Surrogate-model predictions

formula  space group  case  theory  migration barrier [eV]
rutile titanium dioxide  P4<sub>2</sub>/mnm, no. 136  chromium diffusing interstitially, 1+ charge state  ML-r²SCAN  1.41
rhombohedral LAO  R-3c, no. 167  silicon diffusing interstitially, 4+ charge state  ML-r²SCAN  2.24
fluorite-type calcium fluoride  Fm-3m, no. 225  iodine diffusing interstitially, 1- charge state  ML-predicted r²SCAN  1.02
zircon-type hafnium silicate  I4<sub>1</sub>/amd, no. 141  nitrogen diffusing interstitially, 1- charge state  estimated r²SCAN  1.27
rock-salt magnesium oxide  Fm-3m, no. 225  cobalt diffusing interstitially, 1- charge state  estimated HSE06  0.71
4H-silicon carbide  P6<sub>3</sub>mc, no. 186  titanium diffusing interstitially, neutral charge state  estimated r²SCAN  2.64
orthorhombic yttrium fluoride  Pnma, no. 62  germanium diffusing interstitially, 2+ charge state  estimated HSE06  1.35
ZrSiO4  I41/amd  As migration by the vacancy mechanism, zircon-type, on O's site, paired with a vacancy of O, charge -1  ML-r²SCAN  3.95
HfO2  P21/c  I migration by the interstitial mechanism, monoclinic, charge -1  ML-HSE06  1.66
zinc-blende ZnSe  F-43m, no. 216  carbon diffusing interstitially, neutral charge state  ML-HSE06  1.19
SiO2  P3221  Re migration by the interstitial mechanism, α-quartz, charge +1  estimated r²SCAN  1.44
tetragonal zirconium dioxide  P4<sub>2</sub>/nmc, no. 137  sulfur diffusing interstitially, neutral charge state  surrogate r²SCAN  0.97